Surrogate-model predictions

| Compound | Functional | Remark | Work of interfacial separation [J m⁻²] |
|---|---|---|---|
| cesium chloride (110) with a Co<sub>2</sub>MnGe(110) overlayer | ML-r²SCAN+rVV10 | this method failed a lab check: work of separation | 0.66 |